Ti3Au on α-Ga2O3(0001) | ML-r²SCAN | interfacial energy per unit area (γ_int): -4.1 J m⁻²
InGaP₂(001) covered by Ru₂Si | ML-r²SCAN | interfacial energy per unit area (γ_int): 0.6 J m⁻²
Pd3B on InGaP2(110) | ML-r²SCAN | interfacial energy per unit area (γ_int): 0.2 J m⁻²
diamond(110) covered by Ni₂Ge | ML-r²SCAN | interfacial energy per unit area (γ_int): 4.0 J m⁻²
diamond(100) covered by W | ML-r²SCAN | interfacial energy per unit area (γ_int): 4.4 J m⁻²
c-BN(110) covered by LaRu₂ | ML-r²SCAN | interfacial energy per unit area (γ_int): 2.9 J m⁻²
ZrSi2 on CdSe(0001) | ML-r²SCAN | interfacial energy per unit area (γ_int): -0.7 J m⁻²
AlSb(001) covered by Eu | ML-r²SCAN | interfacial energy per unit area (γ_int): -2.6 J m⁻²
CdSe(101̄0) covered by Rh₂Ge | ML-r²SCAN | interfacial energy per unit area (γ_int): 1.0 J m⁻²
Ga₂AsSb(001) covered by CoSi | ML-r²SCAN | interfacial energy per unit area (γ_int): 1.6 J m⁻²
AlP(110) covered by Cr₃Si | ML-r²SCAN | interfacial energy per unit area (γ_int): 2.1 J m⁻²
AlGaN₂(101̄0) covered by LaRu₂ | ML-r²SCAN | interfacial energy per unit area (γ_int): 0.5 J m⁻²
β-Ga₂O₃(100) covered by SrVO₃ | ML-r²SCAN | interfacial energy per unit area (γ_int): 0.3 J m⁻²
PdSi on c-BN(110) | ML-r²SCAN | interfacial energy per unit area (γ_int): 3.6 J m⁻²
InGaAs₂(110) covered by RuO₂ | ML-r²SCAN | interfacial energy per unit area (γ_int): -1.7 J m⁻²
ZnSe(110) covered by ZrRh₃ | ML-r²SCAN | interfacial energy per unit area (γ_int): 0.5 J m⁻²